Neural-network predictions for materials that may not exist (not simulated directly)

At the ML-r2SCAN+rVV10 level, cubic Rb$_{2}$NaInBr$_{6}$ (Fm$\bar{3}$m, No. 225) shows a ΔH$_{f}$ of -1.59 eV atom⁻¹.

At the ML-r²SCAN level, rhombohedral BiPbF$_{6}$ (R$\bar{3}$, No. 148) shows a B$_{0}$ of 11.5 GPa.

At the ML-r²SCAN level, amorphous Mn35Si34La31 oxynitride with 14% N (remark: a learned potential made the glass) shows a DC dielectric constant of 14.2.

At the ML-HSE06 + spin-orbit coupling level, the GaAs$_{1-x}$P$_{x}$ (x = 0.1875)–In$_{0.5}$Ga$_{0.5}$As$_{0.1875}$P$_{0.8125}$ heterointerface, strained to ZnSe (001) (remark: this method failed a lab check) shows a conduction band offset (In$_{0.5}$Ga$_{0.5}$As$_{0.1875}$P$_{0.8125}$ relative to GaAs$_{0.8125}$P$_{0.1875}$) of -0.03 eV.